Machine-learning estimates, not calculations

monoclinic HfO2, nearest-neighbour pair of substitutional I on the O site and Sr on the Hf sublattice | ML-HSE06 (remark: shallow levels aren't counted) | transition level above valence band (+1/-1): 1.75 eV
α-Al2O3, La on Al's site next to interstitial C | ML-HSE06 | binding energy of the -1 complex: 0.57 eV
4H-SiC, single F atom replacing Si and O occupying one C site on neighbouring sites | estimated HSE06 | binding energy (positive if they attract) (F_Si(0) + O_C(+1) → F_Si–O_C(+1)): 4 eV
monoclinic ZrO2, first-neighbour pair formed by Ti occupying one Zr site and substitutional O on the Zr site | ML-estimated HSE06 (remark: shallow levels aren't counted) | -1/-2 ionization level above the VBM: 3.27 eV
silicon, Cl_i-Cu_i pair | estimated HSE06 | binding energy (positive if they attract) (Cl_i(+1) + Cu_i(+1) → Cl_i–Cu_i(+2)): -0.06 eV
MgO [Fm-3m], Cd(i)^0, rock-salt | surrogate r2SCAN | migration enthalpy: 0.83 eV
monoclinic Ga2O3, complex of the Be interstitial and the Cl-on-O substitution at nearest-neighbour separation | ML-HSE06 | binding energy (positive if they attract) (Cl_O(+1) + Be_i(+2) → Cl_O–Be_i(+3)): -0.77 eV